Surrogate-model predictions

Formula; Method; Work of separation W_sep [J m-2]
cubic BaSe(100) on top of tetragonal CaO2(001); ML-r²SCAN+rVV10; 0.6
tetragonal NbAs(101) on top of bcc V(110); ML-r²SCAN+rVV10; 4.05
P-4m2 AlInP2(001) [zincblende (100)] on P42/nmc HfO2(001); ML-r²SCAN+rVV10; 0.54
γ′-Cu3Al(100) on top of orthorhombic AuSn4(001); ML-r²SCAN+rVV10; 1.62